These calculated values have been blurred a little, so none is exact

- monoclinic ZrO₂, Cl_O-Hᵢ: approximate HSE06 pair binding energy (Cl_O (q = +1) + Hᵢ (q = +1) ⇌ (Cl_O-Hᵢ) (q = +2), positive if bound) -0.14 eV
- rutile SnO₂ [P4₂/mnm, #136], Sb_Sn-Zn_Sn: approximate HSE06 acceptor ionization energy (0/-) 1.51 eV
- zincblende GaAs, C_As-S_As: approximate HSE06 pair binding energy (p-type limit, E_F = E_v, positive if bound) 0.46 eV
- β-Ga₂O₃ [C2/m, #12], V_Ga-V_O: approximate HSE06 (remark: v_Ga–v_O can rearrange into a lower defect) acceptor ionization energy (0/-) 1.96 eV
- monoclinic HfO₂, W_Hf-Hᵢ: approximate HSE06 (remark: some electrons of W_Hf–H_i(-2) may be the host's own) pair binding energy (W_Hf (q = -1) + Hᵢ (q = -1) ⇌ (W_Hf-Hᵢ) (q = -2), positive if bound) -0.23 eV
- rutile GeO₂, F_O-Hᵢ: approximate HSE06 pair binding energy (neutral defects, positive if bound) -0.23 eV
- C [Fd-3m], O on C's site next to a vacancy of C: approximate HSE06 pair binding energy (O_C (q = +1) + V_C (q = +1) ⇌ (O_C-V_C) (q = +2), positive if bound) 4.44 eV
- 2H-AlN, Ca_Al-Zn_Al: approximate HSE06 donor ionization energy (+/0) 5.08 eV
- Si [Fd-3m], In migration by the vacancy mechanism, diamond-cubic, on Si's site, paired with a vacancy of Si, charge 0, unpaired electrons: 1: approximate r2SCAN migration barrier for 3D percolation 2.95 eV
- 4H-SiC, F_C-Mg_Si: approximate HSE06 (remark: at or just beyond a band edge in HSE06) transition level ε(2+/+) measured down from the CBM 3.87 eV
- α-Al₂O₃, F_O-F_O: approximate HSE06 transition level ε(2+/0) measured from the VBM 6.49 eV
- α-GaN, B_Ga-Beᵢ: approximate HSE06 pair binding energy (B_Ga (q = 0) + Beᵢ (q = +2) + 2 e⁻ ⇌ (B_Ga-Beᵢ) (q = 0), positive if bound) 1.73 eV
- CaF₂ [Fm3̄m, #225], La_Ca-Hᵢ: approximate HSE06 (remark: the host may rearrange around La_Ca–H_i(-2); the host may rearrange around La_Ca(-1)) pair binding energy (La_Ca (q = -1) + Hᵢ (q = -1) ⇌ (La_Ca-Hᵢ) (q = -2), positive if bound) 0.12 eV
- beta-Si₃N₄, C_N-Mg_Si: approximate HSE06 (remark: C_N–Mg_Si can rearrange into a lower defect) pair binding energy (C_N (q = +1) + Mg_Si (q = 0) + h⁺ ⇌ (C_N-Mg_Si) (q = +2), positive if bound) 1.33 eV
- HfZrO₄ [Pc, #7], C_O-Sc_Hf, long-range-ordered alloy: approximate HSE06 transition level ε(2+/+) measured from the VBM 3.36 eV
- HfSiO4 [I41/amd], La on Hf's site next to Y on Hf's site: approximate HSE06 transition level ε(-/2-) measured from the VBM 1.36 eV
- hexagonal BN, lanthanum interstitial migration, q = +3: approximate r2SCAN E_m in the (0 0 1) plane 0.34 eV
- wurtzite ZnO [P6₃mc, #186], Al_Zn-F_O: approximate HSE06 pair binding energy (Al_Zn (q = +1) + F_O (q = +1) ⇌ (Al_Zn-F_O) (q = +2), positive if bound) -0.39 eV
- cuprite Cu₂O, Zn_Cu-Hᵢ: approximate HSE06 pair binding energy (Zn_Cu (q = 0) + Hᵢ (q = 0) ⇌ (Zn_Cu-Hᵢ) (q = 0), positive if bound) 1.08 eV
- bixbyite Y₂O₃, titanium interstitial migration, q = +4: approximate r2SCAN (remark: r2SCAN's barrier changed by -0.51 eV from the smaller supercell to the larger, so it may not be converged in the cell's size) migration barrier for 3D percolation 2.01 eV
- diamond-cubic Ge, aluminum interstitial migration, q = +1: approximate r2SCAN migration barrier for 3D percolation 0.98 eV
- alpha-quartz SiO2 [P3221], P on Si's site next to interstitial F: approximate HSE06 (remark: P_Si–F_i(0) is lower with its parts further apart; the host may rearrange around P_Si–F_i(-2)) transition level ε(0/2-) measured from the VBM 6.35 eV
- rocksalt MgO, helium interstitial migration, q = 0: approximate r2SCAN migration barrier for 3D percolation 0.93 eV
- InGaZnO4 [P2/m], Li on Zn's site next to N on O's site, an ordered alloy: approximate HSE06 (remark: the host may rearrange around Li_Zn–N_O(+6); Li_Zn–N_O(+6) may not be converged; Li_Zn–N_O(+4) has rearranged away from the named sites; Li_Zn–N_O(+4) may not be converged) transition level ε(6+/4+) measured from the VBM 0.64 eV